Estimated by a model fitted to DFT

Q: What does ML-estimated r2SCAN+rVV10 give for NbGa3(001) on top of ZrSiS(001)?
A: The ideal work of separation (W_sep) is 1.14 J m⁻².

Task: estimate the ML-estimated r2SCAN+rVV10 result for body-centered cubic W(110) on top of TiW(111) [bcc (111)].
Answer: ideal work of separation (W_sep) 4.94 J m⁻²